Estimated by a model fitted to DFT

zinc-blende GaAs in F-43m, Ga on As's site next to interstitial Ni by ML-HSE06 (remark: shallow levels aren't counted) → E_CBM - E(0/+) 1.22 eV
monoclinic ZrO2 in P21/c, Al_Zr-Si_Zr pair by estimated HSE06 (remark: shallow levels aren't counted) → E_CBM - E(+/2+) 4.78 eV